- Mo4Ti (space group Cmcm, #63): ML-r2SCAN meta-GGA g(E_F) 0.556 per eV per atom
- Cu8PSb2 (space group Immm, #71): ML-r2SCAN meta-GGA rms Fermi velocity ⟨v_F²⟩^(1/2) 7.51 ×10⁵ m/s